Students should remember that O23 S4 Sr2 W3 has an ML-estimated melting point T_m of 1200 kelvin.
Students should remember that Nb6 O1 has an ML-estimated melting point T_m of 1900 kelvin.
Students should remember that Ag1 Cs2 F3 has an ML-estimated melting point T_m of 780 kelvin.
Students should remember that Li8 O6 Ti1 has an ML-estimated melting point T_m of 1400 kelvin.